ML estimates for possibly hypothetical materials (not calculations).

Within ML-r2SCAN+rVV10 with HSE06 band edges, YMg (111) [Pm-3m]/potassium niobate (010) [Amm2] (remark: this method failed a lab check) is found to have an electron barrier of -0.16 eV.
Fd-3m Si(110) on Pnma MoO3(100), fit 2 was studied in ML-r2SCAN+rVV10 with HSE06 band edges, where its valence offset (film less substrate) equals 2.41 eV.
C16H6O10Ti2 [I4122] was studied in ML-r2SCAN (remark: without LO-TO splitting), where its highest zone-center phonon equals 3149 cm-1.
Within ML-r2SCAN and r2SCAN+rVV10, Gd3CuGeS7 [P63] is found to have a static dielectric constant of 15.0.
a (10-2)-oriented K2LiAlF6 surface [P21/c] was studied in ML-r2SCAN+rVV10, where its ionization potential equals 7.37 eV.
amorphous 88SiO2–12TiO2 (mol%) was studied in ML-r2SCAN (remark: a learned potential made the glass), where its formation energy equals -2.94 eV/atom.
Ta3NbN4 [Cmmm] was studied in ML-r2SCAN, where its estimated band gap equals 0.00 eV.
a (110)-oriented Th6AlGe2Rh3 surface [Cmmm] was studied in ML-r2SCAN+rVV10, where its surface energy equals 1.41 J/m2.
Within ML-r2SCAN, NaIr2SnSi2 [P63/mmc] is found to have a bulk modulus of 108 GPa.
Within ML-r2SCAN+rVV10 with HSE06 band edges, calcium oxide (100) [Fm-3m]/GST124 (0001) [R-3m], fit 2 is found to have a valence offset (film less substrate) of -0.94 eV.
a (01-12)-oriented Y3Bi2Ga4Ge2 surface [P-3m1] was studied in ML-r2SCAN, where its surface energy equals 0.67 J/m2.
Al3O3N [R32] was studied in ML-r2SCAN, quasi-harmonic to first order, where its mean linear thermal expansion at 300 K by r2SCAN equals 4.8 10⁻⁶/K.
EuNiF7 [P-1] was studied in ML-HSE06, where its estimated band gap equals 2.68 eV.
amorphous Al79Ni21 oxide was studied in ML-r2SCAN+rVV10 (remark: a learned potential made the glass), where its formation energy equals -2.98 eV/atom.
Within ML-r2SCAN+rVV10 with HSE06 band edges, S substituting for Se in HgCdTeSe [R3m] (in the growth that favours it most) (remark: further charges may be stable) is found to have a formation energy with Fermi level in mid gap of 0.15 eV.
a (021)-oriented LaCeBr4 surface [P2/m] was studied in ML-r2SCAN+rVV10, where its surface energy equals 0.17 J/m2.